FeAlSe3 (Cc) by ML-r2SCAN+rVV10 → ∂E$_{g}$/∂p -40 meV/GPa
Ba$_{2}$FeZnCo$_{2}$F$_{14}$ (C2/c) by ML-r2SCAN+U → ∂E$_{g}$/∂p -15 meV/GPa
potassium yttrium pyrophosphate (KYP$_{2}$O$_{7}$) (P2$_{1}$/c) by ML-DFT-r2SCAN → ∂E$_{g}$/∂p 90 meV/GPa
Ra$_{3}$In$_{2}$N$_{4}$ (C2/c) by ML-DFT-r2SCAN → ∂E$_{g}$/∂p 60 meV/GPa
Hg$_{2}$NiTeO$_{6}$ (C2/c) by ML-r2SCAN+U → ∂E$_{g}$/∂p 12 meV/GPa
Cs$_{2}$RbFe(GeN)$_{6}$ (P2$_{1}$/c) by ML-DFT-r2SCAN → ∂E$_{g}$/∂p 29 meV/GPa
Ba$_{2}$AuBi (R$\bar{3}$m) by ML-r2SCAN+rVV10 → ∂E$_{g}$/∂p -36 meV/GPa
V4Pb4SeS3F16 (P-1) by ML-r2SCAN+U → ∂E$_{g}$/∂p -4 meV/GPa